Surrogate-model predictions

Formula; System; Functional; Migration barrier [eV]
3C-SiC; C-vacancy-assisted migration of C-site N, +3 charge state; ML-r²SCAN; 4.63